Estimates, from a fitted model

ML-estimated bandgap [eV]
ZnGeO3 | 4.75
LiZn2GaSe0.75O3.25 | 3.14
Gd0.15Y0.85VO4 | 3.71
Ag2SnNiSe4 (I-4) | 0.83
Cs2AgBi0.12Sb0.88Br6 | 2.14
Ca2NiB6O12 | 4.57
Ag2CdSnO4 | 2.00
Al0.07Ga0.93Sb | 0.81